Surrogate-model predictions for known or invented materials.

Q: What does ML-r2SCAN meta-GGA give for a-Co0.63Ni0.11Ta0.06B0.2 (remark: a learned potential made the glass)?
A: The formation energy is -0.01 eV/atom.

Q: What does ML-r2SCAN+rVV10 give for amorphous H33B44N12C11 at 2.329 g/cm³ (remark: a learned potential made the glass)?
A: The formation energy is -0.06 eV/atom.

Q: What does ML-r2SCAN+rVV10 give for amorphous Si61Al21Ba11Sc7 oxynitride with 24% N (remark: a learned potential made the glass)?
A: The formation energy is -2.63 eV/atom.

Task: estimate the ML-r2SCAN+rVV10 result for melt-quenched amorphous Al0.68K0.24Si0.08O1.3 (remark: a learned potential made the glass).
Answer: formation energy -3.04 eV/atom

Q: What does ML-r2SCAN+rVV10 give for melt-quenched amorphous Y0.67Lu0.23W0.1O1.65 (remark: a learned potential made the glass)?
A: The formation energy is -3.63 eV/atom.

Task: estimate the ML-r2SCAN meta-GGA result for amorphous Co72B25Mg3 (remark: a learned potential made the glass).
Answer: formation energy 0.00 eV/atom

Q: What does ML-r2SCAN+rVV10 give for amorphous Si46Ge14Te40 (remark: a learned potential made the glass)?
A: The formation energy is 0.10 eV/atom.

Task: estimate the ML-r2SCAN+rVV10 result for amorphous Hf66Si19Sr15 oxynitride with 10% N (remark: a learned potential made the glass).
Answer: formation energy -3.33 eV/atom

Task: estimate the ML-r2SCAN+rVV10 result for melt-quenched amorphous La0.72Y0.28O1.5 (remark: a learned potential made the glass).
Answer: formation energy -3.69 eV/atom

Task: estimate the ML-r2SCAN+rVV10 result for amorphous Ni94H6 at 2.639 g/cm³ (remark: a learned potential made the glass).
Answer: formation energy 0.29 eV/atom

Task: estimate the ML-r2SCAN+rVV10 result for melt-quenched amorphous Ti0.47Ca0.24Si0.2B0.09O1.715 (remark: a learned potential made the glass).
Answer: formation energy -3.21 eV/atom

Q: What does ML-r2SCAN meta-GGA give for a-W0.73Co0.18B0.09 (remark: a learned potential made the glass)?
A: The formation energy is 0.28 eV/atom.

Task: estimate the ML-r2SCAN+rVV10 result for melt-quenched amorphous Nb0.69C0.09O0.13H0.09 (mass density 2.249 g cm⁻³) (remark: a learned potential made the glass).
Answer: formation energy -0.42 eV/atom

Task: estimate the ML-r2SCAN+rVV10 result for melt-quenched amorphous Ta0.6Bi0.4O2.1 (remark: a learned potential made the glass).
Answer: formation energy -2.50 eV/atom

Task: estimate the ML-r2SCAN+rVV10 result for melt-quenched amorphous Al0.55Ti0.32Te0.13O1.725 (remark: a learned potential made the glass).
Answer: formation energy -2.95 eV/atom

Task: estimate the ML-r2SCAN+rVV10 result for melt-quenched amorphous SiZrOxNy (Si:Zr = 91:9, O:N = 27:73) (remark: a learned potential made the glass).
Answer: formation energy -1.57 eV/atom

Task: estimate the ML-r2SCAN+rVV10 result for amorphous Ca45Si19Zr20Ge16 oxide (remark: a learned potential made the glass).
Answer: formation energy -3.09 eV/atom

Task: estimate the ML-r2SCAN+rVV10 result for melt-quenched amorphous Ge0.78Sn0.22O2 (remark: a learned potential made the glass).
Answer: formation energy -1.68 eV/atom

Task: estimate the ML-r2SCAN+rVV10 result for melt-quenched amorphous Si0.3Se0.53S0.17 (remark: a learned potential made the glass).
Answer: formation energy -0.41 eV/atom

Task: estimate the ML-r2SCAN+rVV10 result for a-Sr0.33Ga0.31Si0.36 (remark: a learned potential made the glass).
Answer: formation energy -0.30 eV/atom

Q: What does ML-r2SCAN+rVV10 give for amorphous Ge70Ga25In5 oxide (remark: a learned potential made the glass)?
A: The formation energy is -1.76 eV/atom.

Q: What does ML-r2SCAN meta-GGA give for a-Ta0.81P0.19 (remark: a learned potential made the glass)?
A: The formation energy is -0.25 eV/atom.

Q: What does ML-r2SCAN+rVV10 give for amorphous Si54Ba26Mg20 oxynitride with 14% N (remark: a learned potential made the glass)?
A: The formation energy is -2.83 eV/atom.

Task: estimate the ML-r2SCAN+rVV10 result for amorphous Al58Zr17C16Si9 oxynitride with 64% N (remark: a learned potential made the glass).
Answer: formation energy -1.89 eV/atom